Machine-learning estimates, not calculations

[surrogate r²SCAN+rVV10] cubic ZrRu(110)/cubic ZnS(100) stack (remark: this method failed a lab check: work of separation): work of separation = 2.3 J m-2
[surrogate r²SCAN+rVV10] tetragonal Ca4Sb2O(001)/rhombohedral MgCN2(01-12) stack: work of separation = 0.5 J m-2
[surrogate r²SCAN+rVV10] fcc Pt(111)/antifluorite K2S(111) stack (remark: this method failed a lab check: work of separation): work of separation = 0.6 J m-2
[surrogate r²SCAN+rVV10] hexagonal Tm(10-10)/tetragonal Mo2B(001) stack: work of separation = 3.7 J m-2
[surrogate r²SCAN+rVV10] antifluorite Be2C(111)/hexagonal LiO(0001) stack: work of separation = 3.1 J m-2
[surrogate r²SCAN+rVV10] hexagonal TaB2(10-11)/cubic CrN(100) stack (remark: this method failed a lab check: work of separation): work of separation = 1.7 J m-2
[surrogate r²SCAN+rVV10] hexagonal Ru(10-10)/orthorhombic Si2N2O(110) stack (remark: this method failed a lab check: work of separation): work of separation = 2.2 J m-2
[surrogate r²SCAN+rVV10] β-YF3-structured YF3(001)–Sb(0001) interface (remark: this method failed a lab check: a work of adhesion's change between two substrates): work of separation = 0.3 J m-2
[surrogate r²SCAN+rVV10] Pnma SrNbO3(010) on P4/mmm BaNb4O6(001): work of separation = 2.9 J m-2
[surrogate r²SCAN+rVV10] monoclinic Mg3P2O8(011)/cubic ZrO2(110) stack: work of separation = 1.1 J m-2
[surrogate r²SCAN+rVV10] β-W(111)/trigonal La2O2Se(0001) stack (remark: this method failed a lab check: work of separation): work of separation = 2.8 J m-2
[surrogate r²SCAN+rVV10] P63/mmc VP(10-10) on I-4 ZnGa2Te4(100) (remark: this method failed a lab check: work of separation): work of separation = 0.7 J m-2
[surrogate r²SCAN+rVV10] cubic TaN(100)/cubic ZrRh3(100) stack: work of separation = 4 J m-2
[surrogate r²SCAN+rVV10] Fm-3m VN(100) on Ima2 Ba2In2O5(100) (remark: this method failed a lab check: work of separation): work of separation = 2.1 J m-2
[surrogate r²SCAN+rVV10] Pna21 BeSiN2(100) on P42/mnm CoF2(101): work of separation = 2.7 J m-2
[surrogate r²SCAN+rVV10] I4/mcm Hf2Ge(112) on P21/m HfS3(001) (remark: this method failed a lab check: work of separation): work of separation = 2.3 J m-2
[surrogate r²SCAN+rVV10] P63/mmc Nd(0001) on P-3m1 BaMg2P2(0001) (remark: this method failed a lab check: work of separation): work of separation = 1.4 J m-2
[surrogate r²SCAN+rVV10] cubic CuBr(110)/tetragonal SrAu2O4(110) stack: work of separation = 0.9 J m-2
[surrogate r²SCAN+rVV10] bcc Ra(100)/CrB-type TaB(010) stack: work of separation = 1.8 J m-2
[surrogate r²SCAN+rVV10] Pm-3m YB6(111) on Fm-3m Fe3Al(110): work of separation = 2.9 J m-2
[surrogate r²SCAN+rVV10] marcasite-type CuSe2(010)/kagome CoSn(0001) stack: work of separation = 2.1 J m-2
[surrogate r²SCAN+rVV10] tetragonal ThOTe(001)/tetragonal TlInTe2(110) stack: work of separation = 0.3 J m-2
[surrogate r²SCAN+rVV10] cubic CoSi2(111)/CsCl-type YbPd(110) stack: work of separation = 2.8 J m-2
[surrogate r²SCAN+rVV10] monoclinic HgCdO2(010)/cubic InSb(110) stack: work of separation = 0.9 J m-2